These calculated values have been blurred a little, so none is exact

alpha-Al2O3 (R-3c), N occupying one O site and the H_i defect side by side
functional: approximate HSE06
complex binding energy, N_O(+1) + H_i(+1) → N_O–H_i(+2): -0.22 eV

La2O3 (P-3m1), interstitially diffusing Si with charge +4, hexagonal
functional: approximate r2SCAN
remark: The lowest form's or the saddle's largest moves, in the smaller cell and then in HSE06, add up to over 0.8 Å, so HSE06's value is less sure
migration barrier (within the (0 0 1) plane): 2.29 eV

4H-SiC, B on C's site next to a vacancy of Si
functional: approximate HSE06
remark: B_C–v_Si(-1) can rearrange into a lower defect; B_C–v_Si can rearrange into a lower defect; v_Si can rearrange into a lower defect
energy released by the reaction B_C(-1) + v_Si(0) → B_C–v_Si(-1): 0.74 eV

HfO2 (Pca21), single N atom replacing O paired with one Sc atom in place of a host Hf atom at nearest-neighbour distance
functional: approximate HSE06
(+2/+1) level measured from the valence band maximum: 1.89 eV